Estimates, from a fitted model

# ML-estimated enthalpy of formation [eV/atom]; ML-estimated compression modulus [GPa]; ML-estimated volume per atom [Å³]; ML-estimated Debye temperature [K]; ML-estimated hardness [gigapascals]
Zn7N3 0.01 110 12.87 365 4.1
ZrMgO3 -3.52 161 11.21 624 11
Pd2Tl2S7 -0.28 29.5 22.3 183 1.3
NbRbN2 -0.90 68 19.52 299 5.5
Ce2P -1.13 57 26.5 242 3.2
TmBr3 -2.16 17.3 33.7 139 0.67
Pb3Sb -0.08 41.9 30.2 114 0.61
CuH6WO7 -1.30 41.9 9.41 363 3.0
SbF5 -2.26 14.2 15.06 234 1.5
Rh0.5Ir0.5Te2 -0.38 99 22.9 236 3.4
Hf6N5 -1.78 248 12.52 437 17
SeI3 0.00 8.8 39.2 105 0.52
Co2Bi 0.19 123 15.15 225 3.4
ordered FeSb1.5P2.5 -0.23 111 17.33 468 7.3
GaMgN2 -0.80 156 11.73 638 12
SnCs2F6 -2.98 18.5 19.76 174 0.9
Cs2Tl2ZnHg2S5 -0.70 23.8 29.2 137 0.9
Pt3N 0.24 240 13.58 240 5.3
In3V3Sc8Ge12 -0.64 99 18.06 371 4.6
Rb2MoCl6 -1.69 14.8 27.5 162 1.1
Li2P3HO9 -2.39 37.3 11.38 477 3.3
PrNd -0.07 31.2 34.3 153 0.47
NdIO -2.98 39.0 25.3 203 2.8
SrH4SO6 -1.75 40.8 10.72 344 1.3